ML-r²SCAN gives Ru3Hf on amorphous ZrO2 (remark: a learned potential made the glass) a rigid work of separation of 3.05 J/m^2.

ML-r²SCAN gives the interface between trititanium aluminide and alumina (remark: a learned potential made the glass) a rigid work of separation of 2.94 J/m^2.

ML-r²SCAN predicts that the interface between Pt₃Cd and alumina (remark: a learned potential made the glass) has a rigid work of separation of 1.13 J/m^2.

ML-r²SCAN gives Pd3Ta on amorphous Al2O3 with 7 O/nm² between them (remark: a learned potential made the glass) a rigid work of separation of 2.58 J/m^2.

ML-r²SCAN predicts that Mo3Nb on amorphous HfSiO4 (remark: a learned potential made the glass) has a rigid work of separation of 1.81 J/m^2.

ML-r²SCAN predicts that CuMo on amorphous Al2O3 (remark: a learned potential made the glass) has a rigid work of separation of 1.36 J/m^2.

ML-r²SCAN predicts that the interface between crystalline NbHfN₂ and alumina, with 4.5 O/nm² at the interface (remark: a learned potential made the glass) has a rigid work of separation of 4.29 J/m^2.

ML-r²SCAN gives the interface between trititanium aluminide and hafnium oxide, with 4.5 O/nm² at the interface (remark: a learned potential made the glass) a rigid work of separation of 3.67 J/m^2.

ML-r²SCAN predicts that the interface between largely disordered Au₃Cr and alumina, with 4.5 O/nm² at the interface (remark: a learned potential made the glass) has a rigid work of separation of 2.26 J/m^2.

ML-r²SCAN predicts that the interface between crystalline AgCu and alumina, with 2 O/nm² at the interface (remark: a learned potential made the glass) has a rigid work of separation of 1.69 J/m^2.

ML-r²SCAN gives the interface between W₃Mn and zirconia, with 4.5 O/nm² at the interface (remark: a learned potential made the glass) a rigid work of separation of 3.28 J/m^2.

ML-r²SCAN predicts that BeNb on amorphous HfSiO4 (remark: a learned potential made the glass) has a rigid work of separation of 2.14 J/m^2.

ML-r²SCAN gives Pb3In on amorphous SiO2 (remark: a learned potential made the glass) a rigid work of separation of 0.04 J/m^2.

ML-r²SCAN gives the interface between largely disordered HfY and hafnium silicate, with 4.5 O/nm² at the interface (remark: a learned potential made the glass) a rigid work of separation of 3.03 J/m^2.

ML-r²SCAN gives PtSr on amorphous SiO2 (remark: a learned potential made the glass) a rigid work of separation of 1.69 J/m^2.

ML-r²SCAN gives the interface between Ru₃Zr and hafnium oxide (remark: a learned potential made the glass) a rigid work of separation of 2.96 J/m^2.